TiIr3–Ga2AsSb (001) interface; ML-r²SCAN; interface energy E_int 0.8 J/m^2
TaRu–In2AsP (001) interface; ML-r²SCAN; interface energy E_int 0.4 J/m^2
Nb3Au2–InGaP2 (001) interface; ML-r²SCAN; interface energy E_int -0.1 J/m^2
AuIn2 on GaAs(110); ML-r²SCAN; interface energy E_int 0.8 J/m^2
Y5Sn3–GaN (000-1) interface; ML-r²SCAN; interface energy E_int 0.6 J/m^2
TiZn2–3C-SiC (001) interface; ML-r²SCAN; interface energy E_int 1.7 J/m^2
ZrMo2–c-BN (110) interface; ML-r²SCAN; interface energy E_int 3.1 J/m^2
Nb5Te4 on GaP(001); ML-r²SCAN; interface energy E_int 0.7 J/m^2
Ta2Se on β-Ga2O3(001); ML-r²SCAN; interface energy E_int -0.6 J/m^2
MoNi4 on 6H-SiC(0001); ML-r²SCAN; interface energy E_int 1.2 J/m^2
TaRh3–InGaP2 (110) interface; ML-r²SCAN; interface energy E_int 0.3 J/m^2
BePd on GaN(10-10); ML-r²SCAN; interface energy E_int 1.0 J/m^2